Machine-learning estimates, not calculations

According to surrogate r2SCAN+rVV10, a film of Ba (110) on Al-terminated Ti2AlN (0001) (remark: this method has passed no lab check, and failed one on pairs that react) has a work of separation of 1.51 J/m².

At the surrogate r2SCAN+rVV10 level, P-62m Pd2Si(10-10) on I4/m Nb4N5(100) shows a work of separation of 2.19 J/m².

At the surrogate r2SCAN+rVV10 level, Fm-3m KBr (100) grown on Pnma TlF3 (010) shows a work of separation of 0.48 J/m².

According to surrogate r2SCAN+rVV10, Imm2 Cu2GeTe3 (121) grown on P63/mmc Os (0001) has a work of separation of 2.5 J/m².

At the surrogate r2SCAN+rVV10 level, Pm-3m ScPt (110) grown on P-3m1 SnSe2 (0001) (remark: this method failed a lab check: work of separation) shows a work of separation of 2.17 J/m².

According to surrogate r2SCAN+rVV10, P63/mmc Lu(10-10) on I41/amd TiO2(101) (remark: this method failed a lab check: work of separation) has a work of separation of 2.93 J/m².

At the surrogate r2SCAN+rVV10 level, P-3m1 Sb2Te (0001) grown on P-3c1 Mg4Nb2O9 (0001) (remark: this method failed a lab check: work of separation) shows a work of separation of 0.35 J/m².

At the surrogate r2SCAN+rVV10 level, I4/mcm Co2B (101) grown on Pm-3m LaPb3 (100) shows a work of separation of 2.54 J/m².

According to surrogate r2SCAN+rVV10, Pm-3m LaPb3 (110) grown on Fm-3m LiI (110) (remark: this method failed a lab check: work of separation) has a work of separation of 0.45 J/m².

According to surrogate r2SCAN+rVV10, P4/mbm V3B2 (110) grown on R-3m Cs2O (10-14) (remark: this method failed a lab check: work of separation) has a work of separation of 1.85 J/m².

At the surrogate r2SCAN+rVV10 level, Pnma SrNbO3 (100) grown on I4/mmm Gd2BiO2 (001) shows a work of separation of 1.91 J/m².

At the surrogate r2SCAN+rVV10 level, a film of Ca (001) on HfGeO4 (112) (remark: this method failed a lab check: a work of adhesion's change between two substrates) shows a work of separation of 2.72 J/m².